InP/MgS0.625Te0.375 on GaSb(110) by ML-HSE06 with spin–orbit coupling (remark: this method failed a lab check) → ΔE_v (first layer relative to the second layer) 0.63 eV
ZnSe0.4375Te0.5625/ZnTe on CdSe(001) by ML-HSE06 with spin–orbit coupling (remark: this method failed a lab check) → ΔE_v (first layer relative to the second layer) -0.18 eV
AlSb/Ga0.125Al0.875Sb heterojunction grown on InAs0.5Sb0.5(001) by ML-HSE06 with spin–orbit coupling (remark: this method failed a lab check) → ΔE_v (first layer relative to the second layer) -0.06 eV
Ge/CdS0.6875Se0.0625Te0.25 heterojunction grown on InP(001) by ML-HSE06 with spin–orbit coupling (remark: this method failed a lab check) → ΔE_v (first layer relative to the second layer) 1.21 eV